| Formula | Method | Remark | Formation energy [eV atom⁻¹] |
|---|---|---|---|
| amorphous Ge70Mg17Sn13 oxide | ML-r2SCAN+rVV10 | a learned potential made the glass | -1.88 |
| glassy In0.6Ga0.25Zn0.11Zr0.04O1.47 | ML-r2SCAN+rVV10 | a learned potential made the glass | -1.90 |
| amorphous As26Ge24Nb50 | ML-r2SCAN+rVV10 | a learned potential made the glass | -0.34 |
| glassy In0.56Sn0.21Ga0.17Si0.06O1.64 | ML-r2SCAN+rVV10 | a learned potential made the glass | -1.89 |
| amorphous Pb88Sc12 oxide | ML-r2SCAN+rVV10 | a learned potential made the glass | -1.53 |
| glassy Si0.38S0.31B0.21P0.1 | ML-r2SCAN+rVV10 | a learned potential made the glass | -0.20 |
| amorphous Ga54Ni8S38 | ML-r2SCAN+rVV10 | a learned potential made the glass | -0.45 |
| glassy Te0.81S0.11Sn0.08 | ML-r2SCAN+rVV10 | a learned potential made the glass | 0.06 |